Surrogate-model predictions

compound	method	remark	work of separation [J/m²]
Co₂MnSi (111)/HfSe₂ (0001) stack	estimated r2SCAN+rVV10	this method failed a lab check: work of separation	1.56
LaOS (111)/BaBr₂ (001) stack	estimated r2SCAN+rVV10	-	0.54
Ag (111)/InI (001) stack	estimated r2SCAN+rVV10	this method failed a lab check: work of separation	0.69
Mo₂C (010)/BiGaO₃ (010) stack	estimated r2SCAN+rVV10	this method failed a lab check: work of separation	1.8